Machine-learning estimates, not calculations

Crystal  Symmetry  Case  Theory  Binding energy (positive if they attract) (Fermi level at mid-gap) [eV]
monoclinic hafnium(IV) oxide  P21/c  As–La complex (AsO–LaHf)  ML-estimated HSE  -0.03